Calculated results with some random noise added

- tetragonal SrTiO3, O vacancy with Sc occupying one Ti site as its nearest neighbour: approximate HSE06 (remark: sensitive to the host's soft mode; the perfect host can distort, which the reference lacks) binding energy, neutral complex from neutral partners 2.89 eV
- wurtzite GaN, nearest-neighbour pair of Be on the Ga sublattice and substitutional B on the Ga site: approximate HSE06 binding energy (positive if they attract) (B_Ga(0) + Be_Ga(0) → B_Ga–Be_Ga(0)) 0.45 eV
- cubic Y2O3, single N atom replacing O next to the H interstitial: approximate HSE06 (remark: the host may rearrange around N_O–H_i(+5); N_O–H_i(+5) may not be converged) energy released by the reaction N_O(+4) + H_i(+1) → N_O–H_i(+5) -1.18 eV
- zinc-blende GaAs (space group F-43m), tellurium substituting for arsenic beside carbon substituting for arsenic: approximate HSE06 reaction energy gain for C_As(-1) + Te_As(+1) → C_As–Te_As(0) 0.48 eV
- diamond-cubic Ge, complex of C at a site normally held by Ge and substitutional C on the Ge site at nearest-neighbour separation: approximate HSE06 complex binding energy with E_F at mid-gap -0.67 eV
- HfO2 (space group Pca21), magnesium in place of one hafnium atom beside a F_O substitution: approximate HSE06 energy gain upon F_O(-1) + Mg_Hf(-2) → F_O–Mg_Hf(-3) 0.36 eV
- α-Al2O3, La_Al substitutional defect and one La atom in place of a host Al atom side by side: approximate HSE06 fixed-charge binding energy for La_Al(0) + La_Al(+1) → La_Al–La_Al(+1) 0.21 eV
- zircon-type HfSiO4, Ti_Hf substitution next to an extra, interstitial H atom: approximate HSE06 neutral-state association energy 3.57 eV
- hexagonal La2O3, single O vacancy directly beside one Hf atom in place of a host La atom: approximate HSE06 binding energy for E_F pinned at mid-gap 0.48 eV
- silicon, P substituting for Si with O at an interstitial site as its nearest neighbour: approximate HSE06 binding energy of the +1 complex 0.73 eV
- w-AlN, single Zn atom replacing Al in the first coordination shell of substitutional Zn on the Al site: approximate HSE06 binding energy (Fermi level at the conduction band's bottom) -1.18 eV
- tetragonal rutile SnO2, complex of gallium at a tin site and zinc on the tin site: approximate HSE06 (remark: the host may rearrange around Ga_Sn–Zn_Sn(-1)) pair binding energy (Ga_Sn(-1) + Zn_Sn(0) → Ga_Sn–Zn_Sn(-1)) 1.22 eV
- InGaZnO4 (space group P2/m), Si-on-Ga substitution adjacent to the Zn vacancy, an ordered alloy: approximate HSE06 (remark: the host may rearrange around v_Zn(0)) neutral-state association energy 2.55 eV
- 4H-SiC, Ge on the Si site paired with S on the C site: approximate HSE06 binding energy for all-neutral constituents 0.45 eV
- beta-Si3N4, germanium on the silicon site next to a vacancy on the nitrogen site: approximate HSE06 binding energy for all-neutral constituents 1.01 eV
- SiGe, ordered as zinc blende (the real alloy is random), B_Ge-V_Ge pair: approximate HSE06 (remark: B_Ge–v_Ge(-2) can rearrange into a lower defect; v_Ge(-1) can rearrange into a lower defect) pair binding energy (B_Ge(-1) + v_Ge(-1) → B_Ge–v_Ge(-2)) -0.24 eV
- cubic Sc2O3, Si_Sc substitutional defect directly beside N substituting for O: approximate HSE06 binding energy for N_O(+4) + Si_Sc(+1) → N_O–Si_Sc(+5) 0.02 eV
- monoclinic ZrO2, O monovacancy next to a single Nb atom replacing Zr: approximate HSE06 binding energy (positive if they attract) (Nb_Zr(-1) + v_O(-1) → Nb_Zr–v_O(-2)) 0.24 eV
- bulk hexagonal BN, boron on the nitrogen site paired with carbon in place of one nitrogen atom: approximate HSE06 (remark: B_N–C_N(+3) may not be converged; B_N(+1) may not be converged) pair binding energy for a Fermi level at the valence band's top 2.03 eV
- quartz (SiO2) (space group P3221), H atom at an interstitial site beside substitutional S on the O sublattice: approximate HSE06 (remark: the host may rearrange around S_O–H_i(+2); S_O(+2) may not be converged; the host may rearrange around S_O(+2)) binding energy when E_F lies at the valence band's top -0.98 eV
- zinc-blende CdTe, vacancy left by a missing Te atom as a nearest neighbour of the V_Te defect: approximate HSE06 binding energy for E_F pinned at the conduction band's bottom 0.22 eV
- rhombohedral LaAlO3, Mg_Al-N_O complex: approximate HSE06 association energy for Mg_Al(-1) + N_O(-1) → Mg_Al–N_O(-2) -0.7 eV
- zinc-blende InP, complex of the In vacancy and a single O atom replacing P at nearest-neighbour separation: approximate HSE06 (remark: O_P–v_In can rearrange into a lower defect; v_In can rearrange into a lower defect) binding energy for O_P(+1) + v_In(-1) → O_P–v_In(0) 1.52 eV
- diamond, H at an interstitial site in the first coordination shell of substitutional S on the C site: approximate HSE06 complex binding energy with E_F at the conduction band's bottom 1.76 eV
- Si2N2O (space group Cmc21), vacancy of N next to a vacancy of Si: approximate HSE06 (remark: v_N–v_Si can rearrange into a lower defect; v_N can rearrange into a lower defect; v_Si can rearrange into a lower defect) pair binding energy at total charge 0 4.85 eV
- β-Ga2O3, Mg on Ga's site next to a vacancy of O: approximate HSE06 neutral-state association energy 1.95 eV
- tungstenite (WS2) (space group P63/mmc), S vacancy beside a Mo atom occupying a W site: approximate HSE06 equilibrium binding energy at the conduction band's bottom -0.23 eV
- fluorite CaF2, complex of substitutional yttrium on the calcium sublattice and yttrium in place of one calcium atom: approximate HSE06 (remark: the host may rearrange around Y_Ca–Y_Ca(-1); the host may rearrange around Y_Ca(-1)) association energy for Y_Ca(-1) + Y_Ca(0) → Y_Ca–Y_Ca(-1) 1.29 eV
- wurtzite ZnO, vacant Zn site and the F-on-O substitution on neighbouring sites: approximate HSE06 binding energy (positive if they attract) (F_O(+1) + v_Zn(0) → F_O–v_Zn(+1)) 1.34 eV
- HfZrO4 (space group Pc), C on O's site next to F on O's site, an ordered alloy: approximate HSE06 stabilization energy of the pair in C_O(-2) + F_O(0) → C_O–F_O(-2) 0.04 eV
- cubic BAs (space group F-43m), H_i-H_i complex: approximate HSE06 binding energy (positive if they attract) (between neutral defects) 2.2 eV
- zinc-blende ZnSe, V_Se vacancy next to the Se vacancy: approximate HSE06 binding energy (positive if they attract) (between neutral defects) 0.61 eV